cubic La$_{2}$Cu$_{3}$PbGe$_{4}$ [P$\bar{4}$3m] by ML-DFT (r2SCAN) (remark: probably metallic, and in good metals electrons carry most of the heat) => minimum lattice thermal conductivity 0.631 W/(m K)
orthorhombic Y$_{8}$Sc$_{9}$Bi$_{2}$TeSe$_{2}$ [Pmm2] by ML-DFT (r2SCAN) (remark: probably metallic, and in good metals electrons carry most of the heat) => minimum lattice thermal conductivity 0.641 W/(m K)
hexagonal Hf$_{5}$AlPb$_{3}$ [P6$_{3}$/mcm] by ML-DFT (r2SCAN) (remark: probably metallic, and in good metals electrons carry most of the heat) => minimum lattice thermal conductivity 0.604 W/(m K)
cubic RuRhIn$_{2}$ [Fm$\bar{3}$m] by ML-DFT (r2SCAN) (remark: probably metallic, and in good metals electrons carry most of the heat) => minimum lattice thermal conductivity 0.93 W/(m K)
orthorhombic MnInGa$_{3}$Fe [Cmce] by ML-DFT (r2SCAN) (remark: probably metallic, and in good metals electrons carry most of the heat) => minimum lattice thermal conductivity 0.830 W/(m K)
IrSe6Cl3 [R-3c] by ML-r2SCAN+rVV10 => minimum lattice thermal conductivity 0.338 W/(m K)
La2(SeO3)3 [P63/m] by ML-DFT (r2SCAN) => minimum lattice thermal conductivity 0.523 W/(m K)
rhombohedral Li$_{15}$Re$_{2}$Te$_{12}$IO$_{6}$ [R$\bar{3}$m] by ML-DFT (r2SCAN) => minimum lattice thermal conductivity 0.456 W/(m K)
TiMnBi [P4/nmm] by ML-r2SCAN+rVV10 (remark: probably metallic, and in good metals electrons carry most of the heat) => minimum lattice thermal conductivity 0.507 W/(m K)
Sc3Mg4Si2 [C2/m] by ML-DFT (r2SCAN) (remark: probably metallic, and in good metals electrons carry most of the heat) => minimum lattice thermal conductivity 1.08 W/(m K)
orthorhombic K$_{6}$Rb$_{9}$V$_{5}$Se$_{12}$S$_{8}$ [Pmn2$_{1}$] by ML-r2SCAN+rVV10 => minimum lattice thermal conductivity 0.359 W/(m K)
tetragonal LaCo$_{2}$GeSi [I4mm] by ML-DFT (r2SCAN) (remark: probably metallic, and in good metals electrons carry most of the heat) => minimum lattice thermal conductivity 0.99 W/(m K)
orthorhombic Sr$_{4}$Ga$_{2}$Ni$_{5}$Pt$_{7}$ [Immm] by ML-DFT (r2SCAN) (remark: probably metallic, and in good metals electrons carry most of the heat) => minimum lattice thermal conductivity 0.644 W/(m K)
tetragonal Zr$_{4}$NbRu$_{3}$ [P4/mmm] by ML-DFT (r2SCAN) (remark: probably metallic, and in good metals electrons carry most of the heat) => minimum lattice thermal conductivity 0.92 W/(m K)
MgFe2As2 [P-4m2] by ML-DFT (r2SCAN) => minimum lattice thermal conductivity 0.711 W/(m K)
hexagonal Y$_{3}$Au$_{2}$Al$_{3}$ [P$\bar{6}$2m] by ML-DFT (r2SCAN) (remark: probably metallic, and in good metals electrons carry most of the heat) => minimum lattice thermal conductivity 0.596 W/(m K)